Learned estimates of DFT results for real and hypothetical materials:

Formula, Theory, Remark, Interface separation energy [J/m²]
F-43m AlP(111)A on top of Pnma TcP3(100), ML-r2SCAN+rVV10, this method failed a lab check, 1.9
Fm-3m BaO(100) on R-3m KErTe2(10-11), ML-r2SCAN+rVV10, this method failed a lab check, 0.3
Im-3m K(100) on top of Pm-3m TbHg(110), ML-r2SCAN+rVV10, this method failed a lab check, 0.7
Fm-3m Cu(111) on top of P63/mmc Na3As(0001), ML-r2SCAN+rVV10, this method failed a lab check, 0.8
"P42/ncm AuBr(001) on top of Fd-3m Si(110), coincidence cell 2", ML-r2SCAN+rVV10, this method failed a lab check, 0.5
P6322 Ni3N(11-21) on top of Fm-3m LaMg3(110), ML-r2SCAN+rVV10, this method failed a lab check, 3.2
Pbcm PbO(100) on top of R3m InGaZnO4(11-20), ML-r2SCAN+rVV10, this method failed a lab check, 0.5
"Fm-3m NaCl(100) on top of P63/mmc MoTe2(0001), coincidence cell 2", ML-r2SCAN+rVV10, this method failed a lab check, 0.2
P42/mnm Ti2N(210) on P4/nmm Ba2OTe(001), ML-r2SCAN+rVV10, this method failed a lab check, 0.9
"Cmcm ZrSi2(010) on top of Fm-3m Au(100), coincidence cell 4", ML-r2SCAN+rVV10, this method failed a lab check, 3.0
Ia-3 Gd2O3(110) on top of Fd-3m La2Hf2O7(110), ML-r2SCAN+rVV10, this method failed a lab check, 1.8
Fd-3m LaPt2(111) on F-43m MgS(110), ML-r2SCAN+rVV10, this method failed a lab check, 1.4
F-43m CuI(110) on top of F-43m InSb(110), ML-r2SCAN+rVV10, this method failed a lab check, 0.6
Pnma MgB4(001) on top of C2/c Nb2O5(100), ML-r2SCAN+rVV10, this method failed a lab check, 2.0
"R-3c LaCuO3(11-20) on top of Pm-3m TiIr3(110), coincidence cell 3", ML-r2SCAN+rVV10, this method failed a lab check, 4.6
Fm-3m Xe(100) on top of Fm-3m CaSe(100), ML-r2SCAN+rVV10, this method failed a lab check, 0.2